Estimates for ideal, clean interfaces

* δ-NbN(100)/rock-salt HoS(100) interface: estimated r²SCAN+rVV10 work of separation W$_{sep}$ 1.41 J/m²
* Pt(111)/Li-terminated LiAlO$_2$(101): estimated r²SCAN+rVV10 (remark: this method failed a lab check: a work of adhesion's change between two substrates) work of separation W$_{sep}$ 0.82 J/m²
* D03 LaMg$_3$(110)/cubic Laves phase PrPt$_2$(110) interface: estimated r²SCAN+rVV10 work of separation W$_{sep}$ 2.92 J/m²
* Cr(110)/B-terminated VB$_2$(0001): estimated r²SCAN+rVV10 (remark: this method has passed no lab check, and failed one on pairs that react) work of separation W$_{sep}$ 5.26 J/m²
* Fd-3m LaRh2(100) on R-3m As(0001): estimated r²SCAN+rVV10 work of separation W$_{sep}$ 1.82 J/m²
* cubic LaCd(100)/cubic LiCl(100) interface: estimated r²SCAN+rVV10 (remark: this method failed a lab check: work of separation) work of separation W$_{sep}$ 0.46 J/m²
* Pmmn CuTe(001) on P-1 In4Sn3O12(001): estimated r²SCAN+rVV10 (remark: this method failed a lab check: work of separation) work of separation W$_{sep}$ 0.36 J/m²
* orthorhombic SrCaGe(001)/rhombohedral RbHoSe$_2$(11-20) interface: estimated r²SCAN+rVV10 work of separation W$_{sep}$ 0.84 J/m²
* orthorhombic W$_2$C(111)/AlB2-type YSi$_2$(10-11) interface: estimated r²SCAN+rVV10 work of separation W$_{sep}$ 3.23 J/m²
* tetragonal BaNb$_4$O$_6$(100)/spinel ZnCr$_2$O$_4$(100) interface: estimated r²SCAN+rVV10 (remark: this method failed a lab check: work of separation) work of separation W$_{sep}$ 2.87 J/m²
* P4/mmm Ba2Nb5O9(001) on R-3m PdCoO2(0001): estimated r²SCAN+rVV10 work of separation W$_{sep}$ 3.57 J/m²
* Al(111)/polar orthorhombic hafnia-type HfO$_2$(110): estimated r²SCAN+rVV10 (remark: this method failed a lab check: a work of adhesion's change between two substrates) work of separation W$_{sep}$ 1.38 J/m²
* tetragonal BaNb$_4$O$_6$(001)/A15 Nb$_3$Au(100) interface: estimated r²SCAN+rVV10 work of separation W$_{sep}$ 2.06 J/m²
* fcc Th(111)/orthorhombic V$_2$B$_3$(010) interface: estimated r²SCAN+rVV10 work of separation W$_{sep}$ 3.66 J/m²
* trigonal Pr$_2$O$_3$(0001)/monoclinic YNbO$_4$(22-1) interface: estimated r²SCAN+rVV10 work of separation W$_{sep}$ 1.72 J/m²
* fergusonite GdNbO$_4$(010)/tetragonal HfO$_2$(100) interface: estimated r²SCAN+rVV10 work of separation W$_{sep}$ 1.61 J/m²
* Hf(0001)/AlPO$_4$(10−12): estimated r²SCAN+rVV10 (remark: this method failed a lab check: a work of adhesion's change between two substrates) work of separation W$_{sep}$ 1.92 J/m²
* orthorhombic PtSi(011)/hexagonal CrSb(0001) interface: estimated r²SCAN+rVV10 work of separation W$_{sep}$ 1.99 J/m²
* fcc Pb(111)/TiO$_2$(101) [P4$_2$/mnm] interface: estimated r²SCAN+rVV10 (remark: this method failed a lab check: work of separation) work of separation W$_{sep}$ 0.52 J/m²
* R-3 CaPtF6(01-12) on P4bm Ba2TiSi2O8(110): estimated r²SCAN+rVV10 work of separation W$_{sep}$ 0.93 J/m²
* orthorhombic PbBr$_2$(101)/orthorhombic Mg$_2$SiO$_4$(100) interface: estimated r²SCAN+rVV10 work of separation W$_{sep}$ 0.8 J/m²
* hexagonal Cd(10-10)/InSe(0001) [P6$_3$/mmc] interface: estimated r²SCAN+rVV10 (remark: this method failed a lab check: work of separation) work of separation W$_{sep}$ 0.34 J/m²
* K(110)/Mo$_2$N(001): estimated r²SCAN+rVV10 (remark: this method has passed no lab check, and failed one on pairs that react) work of separation W$_{sep}$ 0.82 J/m²
* Pm-3m PdCu3(110) on Fm-3m Th(100): estimated r²SCAN+rVV10 work of separation W$_{sep}$ 3.78 J/m²
* Na(110)/B-terminated ReB$_2$(0001): estimated r²SCAN+rVV10 (remark: this method has passed no lab check, and failed one on pairs that react) work of separation W$_{sep}$ 1.52 J/m²
* bcc W(110)/hexagonal YCu$_5$(11-21) interface: estimated r²SCAN+rVV10 work of separation W$_{sep}$ 3.84 J/m²
* orthorhombic NiGe(001)/monoclinic ScTaO$_4$(010) interface: estimated r²SCAN+rVV10 (remark: this method failed a lab check: work of separation) work of separation W$_{sep}$ 0.72 J/m²
* cubic ScPd$_3$(100)/cubic CdS(110) interface: estimated r²SCAN+rVV10 (remark: this method failed a lab check: work of separation) work of separation W$_{sep}$ 1.85 J/m²
* Ta(110)/Li$_3$PO$_4$(110): estimated r²SCAN+rVV10 (remark: this method failed a lab check: a work of adhesion's change between two substrates) work of separation W$_{sep}$ 0.84 J/m²
* cubic Rb$_2$Te(111)/hexagonal perovskite Ba$_5$Nb$_4$O$_{15}$(0001) interface: estimated r²SCAN+rVV10 work of separation W$_{sep}$ 0.79 J/m²
* cubic CoAl$_2$O$_4$(100)/orthorhombic BaH$_2$(100) interface: estimated r²SCAN+rVV10 work of separation W$_{sep}$ 2.11 J/m²
* tetragonal V$_3$B$_2$(201)/cubic Li$_3$Sb(110) interface: estimated r²SCAN+rVV10 (remark: this method failed a lab check: work of separation) work of separation W$_{sep}$ 1.96 J/m²